Properties predicted by machine learning for real and hypothetical materials

- GaNb3O9 (space group Pmc21), interstitial Ag: an ML model of the study of a defect (r2SCAN, against HSE06's band edges) (remark: further charges may be stable) ΔEf of the defect at midgap under optimal growth conditions for its formation 0.00 eV